Task: estimate the ML-r2SCAN result for amorphous SiMgYOx (Si:Mg:Y = 61:27:12) (remark: a learned potential made the glass).
Answer: formation energy -3.03 eV/atom